Values estimated by a neural network for materials that may not exist:

compound & symmetry & case & theory & remark & result \\
\hline
YSc3Hf2N6 & C2/m & - & ML-r²SCAN & - & bulk modulus 228 GPa \\
AgCsMgSiTe$_4$ & Pc & - & ML-r²SCAN & - & electronic permittivity by r2SCAN 5.87 \\
NaLiSbPO$_6$ & Pnma & - & ML-r²SCAN & - & static permittivity 8.5 \\
CoSn$_2$(110)/SiO$_2$(101) [P4$_1$2$_1$2] interface & - & - & ML-r2SCAN+rVV10 & this method failed a lab check & work of separation 1.68 J/m² \\
Ru & P6$_3$/mmc & dilute solid solution of sulfur & ML-r²SCAN & - & heat of solution from its element 1.65 eV \\
KNdS$_2$ (0001) surface & R$\bar{3}$m & from the bulk band edges & ML-HSE & 4f levels left out & ionization energy 2.76 eV \\
Mg$_4$MnSe$_4$S (110) surface & I$\bar{4}$ & - & ML-r2SCAN+rVV10 & - & surface energy 0.71 J/m2 \\
Hg$_{0.0625}$Zn$_{0.9375}$S$_{0.5}$Te$_{0.5}$/AlAs interface on GaAs(110) & - & - & ML-HSE06 + SOC & this method failed a lab check & electron barrier from the first layer into the second -0.10 eV \\